ML-r²SCAN+rVV10 shifted to the HSE06 gap gives triclinic C26H16N8S2 in P-1, No. 2 a 589 nm absorption coefficient due to k-conserving transitions of 0.0 per μm.